Estimates, from a fitted model

# ML-estimated coefficient of thermal conductivity [W/m·K]; ML-estimated ΔH_f [eV/atom]; ML-estimated average volume per atom [Å³]; ML-estimated melting point [kelvin]
CsZrO2: 17 -2.8 18.6 1756
Al1 Ba4 O14 Si3 Ta1: 1.8 -3.4 14.9 1940
Fe2 O1 Se1: 3.9 -0.8 14.9 1367
Ni0.02W0.98C1.007: 90 -0.20 10.4 3215
Ca4 Er1 Ga3 O10: 2.6 -3.0 13.7 1916
GdAgP4O12 (P21/c): 1.4 -2.5 13.2 1120
Cu0.68Ag0.3In0.9Ho0.1Te2: 1.1 -0.38 30 1017
Mn3 Se6 Si2: 3.1 -0.71 23 1241